Estimated by a model fitted to DFT

ML-r2SCAN+rVV10 gives a film of orthorhombic InVO₄(010) on zircon-type HfSiO₄(100) an interface separation energy of 2.34 J m-2.
ML-r2SCAN+rVV10 predicts that a film of Td-WTe₂(001) on orthorhombic NiSi(011) has an interface separation energy of 0.65 J m-2.
ML-r2SCAN+rVV10 gives Fm-3m Co(111) on Pa-3 RuTe2(111) (remark: this method failed a lab check: work of separation) an interface separation energy of 2.15 J m-2.
ML-r2SCAN+rVV10 gives Cmcm ScGe(111) on Fm-3m LaP(100) (remark: this method failed a lab check: work of separation) an interface separation energy of 1.25 J m-2.
ML-r2SCAN+rVV10 predicts that a film of B2 TbMg(100) on tetragonal Zr₅Te₄(110) has an interface separation energy of 1.83 J m-2.
ML-r2SCAN+rVV10 gives a film of C15 HfMo₂(111) on C15 NdPt₂(111) an interface separation energy of 5.02 J m-2.
ML-r2SCAN+rVV10 predicts that a film of tetragonal TiAlN₂(001) [rock salt (100)] on bcc Li(100) has an interface separation energy of 1.36 J m-2.
ML-r2SCAN+rVV10 gives Fm-3m Ag(111) on P6/mmm NbB2(10-11) an interface separation energy of 2.05 J m-2.
ML-r2SCAN+rVV10 gives P6/mmm ScB2(10-11) on Pm-3m TiRe(110) an interface separation energy of 4.49 J m-2.
ML-r2SCAN+rVV10 predicts that Pnna BiTaO4(010) on R-3m LiCoO2(10-14) has an interface separation energy of 0.47 J m-2.
ML-r2SCAN+rVV10 gives a film of orthorhombic Ta₅B₆(010) on orthorhombic BaZnOS(010) (remark: this method failed a lab check: work of separation) an interface separation energy of 0.92 J m-2.
ML-r2SCAN+rVV10 gives Fd-3m YRh2(111) on C2/m MnPS3(001) (remark: this method failed a lab check: work of separation) an interface separation energy of 1.93 J m-2.
ML-r2SCAN+rVV10 gives a film of tetragonal Cu₂CdSiTe₄(001) on orthorhombic CaBr₂(010) an interface separation energy of 0.26 J m-2.
ML-r2SCAN+rVV10 gives O-terminated PtCoO₂(011̄1) with a Sr(001) overlayer (remark: this method has passed no lab check, and failed one on pairs that react) a work of interfacial separation per unit area of 2.84 J m-2.
ML-r2SCAN+rVV10 predicts that Pm-3m CoGa(110) on Fm-3m Co2FeAl(110) has an interface separation energy of 4.65 J m-2.
ML-r2SCAN+rVV10 gives a film of monoclinic CoGe(001) on orthorhombic Y₄C₅(100) an interface separation energy of 2.63 J m-2.
ML-r2SCAN+rVV10 predicts that a film of cubic HfO₂(110) on ferroelectric orthorhombic ZrO₂(100) has an interface separation energy of 1.66 J m-2.
ML-r2SCAN+rVV10 predicts that a film of cubic BeS(110) on rhombohedral La₄Ti₃O₁₂(0001) has an interface separation energy of 0.54 J m-2.
ML-r2SCAN+rVV10 predicts that a film of orthorhombic antiperovskite Sr₃SiO(001) on cubic CdS(110) has an interface separation energy of 1.56 J m-2.
ML-r2SCAN+rVV10 gives a film of cubic RbI(100) on tetragonal ZrO₂(100) an interface separation energy of 0.63 J m-2.
ML-r2SCAN+rVV10 gives NbSi₂(0001) with a Pb(001) overlayer (remark: this method has passed no lab check, and failed one on pairs that react) a work of interfacial separation per unit area of 1.59 J m-2.
ML-r2SCAN+rVV10 predicts that a film of cubic MgRh₂O₄(100) on cubic GaSb(100) has an interface separation energy of 2.88 J m-2.
ML-r2SCAN+rVV10 predicts that CdF₂(110) with a Sb(0001) overlayer (remark: this method failed a lab check: a work of adhesion's change between two substrates) has a work of interfacial separation per unit area of 0.54 J m-2.
ML-r2SCAN+rVV10 predicts that a film of MAX-phase Zr₂InN(0001) on cubic ScPt₃(111) has an interface separation energy of 4.69 J m-2.